Properties predicted by machine learning for materials that may not exist (not first-principles results):

According to ML-r2SCAN with HSE06 band edges, a V_P center in IrPTe (space group P21/c) (remark: further charges may be stable) has a transition level above valence band (+1/0) of 0.7 eV.

At the ML-r2SCAN+rVV10 level, a cadmium telluride (110)/titanium dioxide (100) [P42/mnm] junction (remark: this method failed a lab check) shows a work of separation of 0.3 J/m².